A machine-learned model estimated all of the following values to approximate the stated functional; they are not calculations or measurements. Some random noise has been added.

For an interstitial B atom adjacent to an interstitial S atom in InP, the ML-predicted HSE association energy (neutral pair from neutral constituents, isolated defects minus complex) is about 1.7 eV.
The ML-predicted r²SCAN data give the segregation energy (negative when the best interface site is more stable than a site inside the semiconductor) for the Al-on-Si substitution at the buried interface of Fe<sub>3</sub>Si-covered Si(111) (remark: an idealized interface) as -1.5 eV.
We report the ML-predicted r²SCAN+rVV10 relaxed separation work for the Cu(111)/LaGaO<sub>3</sub>(100) (orthorhombic perovskite structure) interface after the addition of a sheet density of 1.2e15 C atoms per cm² (remark: this method failed a lab check: a work of adhesion's change between two substrates) as 1.02 J m⁻².
In the case of C on O's site next to Sb on Ge's site in alpha-quartz GeO2 (P3121), the E_bind for neutral defects (energy released on pairing) from ML-predicted HSE is 3.33 eV.
Here the binding energy of the added interstitial for an interstitial Cr atom bound to a vacancy decorated with three Ge on adjacent substitutional sites in Si-I (remark: all defects neutral) is given by ML-predicted HSE as 2.74 eV.
We consider NiAl(110) on Si-terminated CoSi(111) (FeSi structure) with 0.82 ML of H trapped beneath the film (remark: this method has passed no lab check, and failed one on pairs that react), for which the ML-predicted r²SCAN+rVV10 relaxed work of separation (cost per unit area of detaching the film, with the impurity on the more favourable face) is 1.57 J m⁻².
Entry for N on O's site next to Se on O's site in rutile SnO2 (P42/mnm): ML-predicted HSE binding energy (positive if they attract) (between neutral defects) = 0.5 eV.
With exchange and correlation described by ML-predicted r²SCAN, the interfacial dopant segregation energy for ScGe on Si(100) with an extra H atom between lattice sites at the interface (remark: an idealized interface) is about -1.5 eV.
The solute segregation energy (energy with the dopant at its preferred interface site less that with it in the semiconductor) that ML-predicted r²SCAN assigns to ScGe (CrB type) on Si(110) with In substituting for Si at the interface (remark: an idealized interface) is -1.5 eV.
Note that the ML-predicted r²SCAN segregation energy for Ta at an interstitial site at the junction of Nb<sub>3</sub>Ge and Si(111) (remark: an idealized interface) is about -3.3 eV.
The entry for a defect pair of vanadium at an interstitial site and a substitutional P dopant in α-germanium records the ML-predicted HSE Eb for neutral pair from neutral constituents (energy released on pairing) as about 0.90 eV.
Checked the ML-predicted r²SCAN+rVV10 relaxed work of separation (impurity left on the energetically preferred surface) for Ba(110) bonded to TiN(110) (rock salt structure) with 4.0 C atoms per square nanometre in between (remark: this method has passed no lab check, and failed one on pairs that react) and got 2.4 J m⁻².
In the case of the defect in elemental silicon (Si) made by adding the F_i defect to the Se4V cluster (remark: all defects neutral), the interstitial-to-cluster binding energy from ML-predicted HSE is 1.3 eV.
